Estimated by a model fitted to DFT

| crystal | space group | system | functional | remark | result |
|---|---|---|---|---|---|
| hexagonal GaN | - | Ga_i-Li_i complex | ML-estimated HSE06 | - | binding energy with the Fermi level at the valence band's top -1.02 eV |
| rock-salt MgO | - | Na atom occupying a Mg site beside substitutional Lu on the Mg sublattice | ML-predicted HSE06 | - | energy gain upon Lu_Mg(+1) + Na_Mg(-1) → Lu_Mg–Na_Mg(0) 0.43 eV |
| monoclinic ZrO2 | P21/c | Ta on Zr's site next to Ti on Zr's site | ML-estimated HSE06 | shallow levels aren't counted | transition level above valence band (-1/-2) 5.14 eV |
| wurtzite AlN | - | B_Al-Sr_Al pair | surrogate HSE06 | - | fixed-charge binding energy for B_Al(0) + Sr_Al(-1) → B_Al–Sr_Al(-1) 0.62 eV |
| theta-Al2O3 | - | extra Fe atom between lattice sites in the first coordination shell of a single Zn atom replacing Al | estimated HSE06 | - | fixed-charge binding energy (q = 0) 0.87 eV |
| monoclinic HfO2 | - | complex of B incorporated on the Hf sublattice and an interstitial vanadium atom | estimated HSE06 hybrid DFT | shallow levels aren't counted | (-/0) defect level above the top of the valence band 4.25 eV |
| diamond-cubic Ge | - | one Ni atom in place of a host Ge atom adjacent to the Si-on-Ge substitution | surrogate HSE06 | - | binding energy with pair and constituents neutral 0.05 eV |
| ZrSiO4 | - | Ti in interstitial configuration [+1], zircon-type | surrogate HSE06 | - | energy barrier for diffusion (excluding formation) 0.67 eV |
| Si | Fd-3m | vacancy-assisted Co on Si sites (with V_Si) with charge -2, diamond-cubic | ML-estimated r2SCAN | - | diffusion barrier 1.32 eV |
| 4H-SiC | - | Sc on Si's site next to interstitial N | ML-estimated HSE06 | shallow levels aren't counted | transition level above valence band (+2/+1) 0.12 eV |
| anatase TiO2 | - | substitutional Ca on the Ti sublattice paired with a Sr_Ti substitution | estimated HSE06 | - | energy gain upon Ca_Ti(-2) + Sr_Ti(0) → Ca_Ti–Sr_Ti(-2) 0.35 eV |
| rock-salt TiN | - | substitutional La on the Ti sublattice diffusing with a Ti vacancy | ML-estimated r2SCAN | - | kinetic barrier to long-range diffusion 4.17 eV |
| InGaZnO4 | P2/m | Be substituting for Zn and Re at a site normally held by Zn side by side, an ordered alloy | estimated HSE06 | - | pair binding energy for a Fermi level at mid-gap 0.22 eV |
| zinc-blende GaP | F-43m | substitutional O on the P sublattice paired with a C atom at an interstitial site | ML-HSE06 | - | binding energy when E_F lies at mid-gap 1.79 eV |
| In0.5Ga0.5As, with In and Ga in alternate (001) planes (the real alloy is mostly random) | - | Ca-on-Ga substitution adjacent to the C_i defect | estimated HSE06 | - | charge-conserving binding energy for Ca_Ga(-1) + C_i(+2) → Ca_Ga–C_i(+1) 0.99 eV |
| cubic In2O3 | - | C on In's site next to Y on In's site | ML-HSE06 | shallow levels aren't counted | ε(+2/+1) above the valence band maximum 0.52 eV |